A fitted model's guesses for known or invented materials (not first-principles results).

ML-r2SCAN with HSE06 band edges gives Ce on Mg's site in SrMg3SiN4 (I41/a) (remark: further charges may be stable) a transition level above valence band (+1/0) of 3.55 eV.
ML-HSE06 gives Si on the Ga site in CdGa$_{2}$SiAs$_{4}$ (I-42m) (remark: further charges may be stable) a transition level above valence band (+1/0) of 1.30 eV.
ML-HSE06 predicts that Te on Cu's site in RbCuTe3 (P-1) (remark: further charges may be stable) has a transition level above valence band (+1/0) of 0.55 eV.
ML-HSE06 gives a Ni atom occupying a Te lattice site in GeTeO$_{5}$ (C2/c) (remark: further charges may be stable) a transition level above valence band (+1/0) of 0.68 eV.
ML-r2SCAN with HSE06 band edges gives W on Ta's site in Ca2Ta2O7 (C2/m) (remark: further charges may be stable) a transition level above valence band (+1/0) of 4.14 eV.
ML-HSE06 gives F on Te's site in Nb3Sb2Te5 (I-43m) (remark: further charges may be stable) a transition level above valence band (+1/0) of 0.71 eV.
ML-HSE06 gives interstitial H in AuGeAs (C2) (remark: further charges may be stable) a transition level above valence band (+1/0) of 0.41 eV.
ML-PBE0 gives an O interstitial in In$_{2}$NiO$_{5}$ (C2/m) (remark: further charges may be stable) a transition level above valence band (+1/0) of 1.16 eV.
ML-DD-RSH-CAM predicts that the O vacancy in Li$_{3}$Mg$_{2}$NbO$_{6}$ (Fddd) (remark: further charges may be stable) has a transition level above valence band (+1/0) of 5.29 eV.
ML-r2SCAN with HSE06 band edges predicts that a Pd atom occupying an Al lattice site in kappa-Al$_{2}$O$_{3}$ (remark: further charges may be stable) has a transition level above valence band (+1/0) of 2.27 eV.
ML-r2SCAN+rVV10 with HSE06 band edges predicts that a Li interstitial in Li$_{3}$LaAs$_{2}$ (P6$_{3}$mc) (remark: further charges may be stable) has a transition level above valence band (+1/0) of 1.00 eV.
ML-HSE06 gives an O atom occupying a N lattice site in Mg$_{3}$WN$_{4}$ (Pmn2$_{1}$) (remark: further charges may be stable) a transition level above valence band (+1/0) of 3.77 eV.
ML-HSE06 predicts that the N vacancy in ThZr$_{2}$N$_{4}$ (Pnma) (remark: further charges may be stable) has a transition level above valence band (+1/0) of 1.29 eV.
ML-HSE06 predicts that Ca on Na's site in K2Na4Mg2O5 (Ima2) (remark: further charges may be stable) has a transition level above valence band (+1/0) of 3.73 eV.
ML-HSE06 predicts that an Y atom occupying a Ba lattice site in BaSnV$_{2}$O$_{8}$ (I-4m2) (remark: further charges may be stable) has a transition level above valence band (+1/0) of 3.48 eV.
ML-DD-RSH-CAM predicts that a vanadium atom occupying a Ti lattice site in GaTiSbO$_{6}$ (P-31m) (remark: further charges may be stable) has a transition level above valence band (+1/0) of 1.75 eV.
ML-r2SCAN+rVV10 with HSE06 band edges predicts that Sn on the Te site in Sn$_{2}$TeS$_{4}$ (P2$_{1}$/c) (remark: further charges may be stable) has a transition level above valence band (+1/0) of 0.61 eV.
ML-r2SCAN with HSE06 band edges gives Ti on the Ge site in TiGeO$_{4}$ (I-4m2) (remark: further charges may be stable) a transition level above valence band (+1/0) of 0.56 eV.
ML-r2SCAN+rVV10 with HSE06 band edges gives a S interstitial in MgHgS$_{2}$ (P3m1) (remark: further charges may be stable) a transition level above valence band (+1/0) of 0.59 eV.
ML-HSE06 gives a F atom occupying an O lattice site in Sc$_{6}$WO$_{12}$ (R-3) (remark: further charges may be stable) a transition level above valence band (+1/0) of 3.82 eV.
ML-HSE06 gives an Al atom occupying a Zn lattice site in ZnIn$_{2}$O$_{4}$ (Fd-3m) (remark: further charges may be stable) a transition level above valence band (+1/0) of 2.93 eV.
ML-HSE06 gives the N vacancy in rocksaline MgWN$_{2}$ (remark: further charges may be stable) a transition level above valence band (+1/0) of 0.36 eV.
ML-HSE06 gives a Fe atom occupying a Sr lattice site in SrTe (Fm-3m) (remark: further charges may be stable) a transition level above valence band (+1/0) of 0.19 eV.
ML-r2SCAN with HSE06 band edges gives N on O's site in Y3O4Br (Cmcm) (remark: further charges may be stable) a transition level above valence band (+1/0) of 1.76 eV.